single-layer MoSe2 contacted by W(100) / ML-r2SCAN+rVV10 / ideal work of separation (unrelaxed): 2.1 J/m^2
CsTmHgS3 (Cmcm) / ML-r2SCAN+rVV10 and PBEsol+U / εs: 13
AgBi2InS5 (Cmc2_1), antimony at the sulfur position (Sb_S), under the most favorable growth conditions for the defect / ML-r2SCAN with HSE06 band edges (remark: further charges may be stable) / ΔHf (EF = E_VBM + Eg/2): 1.2 eV
C12H8ClBrO5S (P-1) / ML-r2SCAN+rVV10 / effective hole mass: 7 m₀
(0001)-oriented AsBO3 surface (R-3) / ML-RPBE / E_ads(H) from RPBE: 1.7 eV
LiRhO2(10-14) on top of CuGaS2(101) / ML-r2SCAN+rVV10 with HSE06 band edges / valence band offset Ev(LiRhO2) − Ev(CuGaS2): -0.5 eV
Se-As-Sb glass (24 at.% As and 21 at.% Sb, balance Se) / ML-r2SCAN+rVV10 (remark: a learned potential made the glass) / density ρ: 4.9 g/cm3
CuLi7O10Te2 (P-1) / ML-DFT-r2SCAN / enthalpy of formation: -1.7 eV per atom